Predictions of a model fitted to DFT (not calculations).

HgGe$_{2}$IrO$_{8}$ (Cmmm, no. 65) | ML-r²SCAN | minimal lattice thermal conductivity (k$_{min}$): 1.34 W/(m·K)
AgZr3Co8 (R3m) | ML-r²SCAN (remark: probably metallic, and in good metals electrons carry most of the heat) | minimal lattice thermal conductivity (k$_{min}$): 0.93 W/(m·K)
Ag$_{2}$AuGeTe$_{4}$ (I$\bar{4}$2m, no. 121) | ML-r2SCAN+rVV10 (remark: probably metallic, and in good metals electrons carry most of the heat) | minimal lattice thermal conductivity (k$_{min}$): 0.328 W/(m·K)
Hf-Ti compound HfTi$_{5}$ (Cmmm, no. 65) | ML-r²SCAN (remark: probably metallic, and in good metals electrons carry most of the heat) | minimal lattice thermal conductivity (k$_{min}$): 0.85 W/(m·K)
Hg$_{3}$AsS$_{4}$F (P6$_{3}$mc, no. 186) | ML-r²SCAN | minimal lattice thermal conductivity (k$_{min}$): 0.368 W/(m·K)
Mn-Au-Al compound MnAu$_{3}$Al (Cmcm, no. 63) | ML-r²SCAN (remark: probably metallic, and in good metals electrons carry most of the heat) | minimal lattice thermal conductivity (k$_{min}$): 0.558 W/(m·K)
Cs2Hg3Te4 (Ibam) | ML-r2SCAN+rVV10 | minimal lattice thermal conductivity (k$_{min}$): 0.226 W/(m·K)
Ag$_{2}$Zn(PO$_{4}$)(OH) (I4/mmm, no. 139) | ML-r²SCAN | minimal lattice thermal conductivity (k$_{min}$): 0.96 W/(m·K)
Mn9Zn4Si3AgN3 (P1) | ML-r²SCAN (remark: probably metallic, and in good metals electrons carry most of the heat) | minimal lattice thermal conductivity (k$_{min}$): 1.22 W/(m·K)
ZnSc$_{2}$GeO$_{6}$ (P$\bar{1}$, no. 2) | ML-r2SCAN+U | minimal lattice thermal conductivity (k$_{min}$): 1.48 W/(m·K)
NiGePO$_{6}$ (P$\bar{3}$1c, no. 163) | ML-r2SCAN+U (remark: probably metallic, and in good metals electrons carry most of the heat) | minimal lattice thermal conductivity (k$_{min}$): 2.02 W/(m·K)
Mg-Ba-Ru compound MgBa$_{2}$Ru (P2$_{1}$/m, no. 11) | ML-r²SCAN (remark: probably metallic, and in good metals electrons carry most of the heat) | minimal lattice thermal conductivity (k$_{min}$): 0.265 W/(m·K)
Rh-Pt-Hf compound RhPtHf (F$\bar{4}$3m, no. 216) | ML-r²SCAN (remark: probably metallic, and in good metals electrons carry most of the heat) | minimal lattice thermal conductivity (k$_{min}$): 0.678 W/(m·K)
Sc12Cu9Ni3Ag4Ge4 (C2/m) | ML-r²SCAN (remark: probably metallic, and in good metals electrons carry most of the heat) | minimal lattice thermal conductivity (k$_{min}$): 0.89 W/(m·K)
Zr-Ag-Au-Al compound Zr$_{3}$AgAu$_{2}$Al$_{3}$ (P$\bar{6}$2m, no. 189) | ML-r²SCAN (remark: probably metallic, and in good metals electrons carry most of the heat) | minimal lattice thermal conductivity (k$_{min}$): 0.85 W/(m·K)
manganese nickel antimonide Mn$_{5}$NiSb$_{4}$ (P4/mmm, no. 123) | ML-r²SCAN (remark: probably metallic, and in good metals electrons carry most of the heat) | minimal lattice thermal conductivity (k$_{min}$): 0.618 W/(m·K)